# Machine-learning estimates for known or invented materials

P-3m1 Ge2As2Te5(0001) on P4bm Ba2TiSi2O8(100) / ML-r²SCAN+rVV10 with HSE06 band edges / valence band offset of the film with respect to the substrate 3.57 eV